* ω-hafnium metal, dilute Ge impurity: ML-r2SCAN meta-GGA heat of solution from its element -0.61 eV
* XeF2(101)/SrTiO3(100) stack: ML-r2SCAN+rVV10 with HSE06 band edges valence offset (film less substrate) -1.88 eV
* SrHfO3(010)/RuSe2(100) stack: ML-r2SCAN+rVV10 (remark: this method failed a lab check) work of separation 0.88 J/m²
* VNi2Ga/InGaP2(001) Schottky junction: ML-r2SCAN with HSE06 band edges (remark: this method failed a lab check) electron barrier 0.69 eV
* RuAl(110)/1L BiOI junction: ML-r2SCAN+rVV10 with HSE06 band edges (remark: this method failed a lab check) electron barrier -0.47 eV
* Hg(AsF6)Br (C2): ML-HSE06 hybrid DFT estimated band gap 3.01 eV
* Dy2Ti9PtO23 (Pnma), temperature: 300: ML-r2SCAN meta-GGA mean lattice thermal conductivity with one isotope of each element at 300 K by the Boltzmann equation in r2SCAN 2.43 W/(m K)
* Be6Si11C12 (310) surface (I4/m), from the bulk band edges: ML-HSE06 hybrid DFT ionization potential 5.08 eV
* Mg2VN3 (P-1), N diffusion via vacancies, ion charge: 2, path: the easiest: ML-HSE06 on a learned potential's paths migration barrier 1.28 eV
* a-Al0.55Hf0.38Zr0.07Ox: ML-r2SCAN+rVV10 (remark: a learned potential made the glass) formation energy -3.47 eV/atom
* SrCo2O4 (001) surface (Pnma): ML-r2SCAN meta-GGA surface energy 1.53 J/m²
* amorphous silicon barium aluminum oxynitride (Si0.8Ba0.11Al0.09O0.236N1.073): ML-r2SCAN meta-GGA (remark: a learned potential made the glass) static dielectric constant 9.4